# Surrogate-model predictions for known or invented materials

2L-B₂S₂O₉ | ML-r2SCAN+rVV10 (remark: this method failed a lab check) | work of adhesion 0.24 J/m2
2L-InTiTe | ML-r2SCAN+rVV10 (remark: this method failed a lab check) | work of adhesion 0.40 J/m2
bilayer LuCu2Se4 | ML-r2SCAN+rVV10 (remark: this method failed a lab check) | work of adhesion 0.38 J/m2
2L-Os₂AsSe₂ | ML-r2SCAN+rVV10 (remark: this method failed a lab check) | work of adhesion 0.47 J/m2